compound & symmetry & theory & result \\
\hline
Sc$_9$Co$_{12}$Hg$_5$ & Cmmm, #65 & ML-DFT-r2SCAN & magnetic moment per atom 0.35 μB/atom \\
YTi12In3Cu3O9 & P1 & ML-DFT-r2SCAN & mean atomic volume 13 A^3/atom \\